{"compound": "Sr4Bi3InO12", "space_group": "Im-3m", "method": "ML-DFT-r2SCAN", "optical absorption per unit volume of a small spherical particle in water between 400 and 700 nm [μm²/μm³]": 5.23}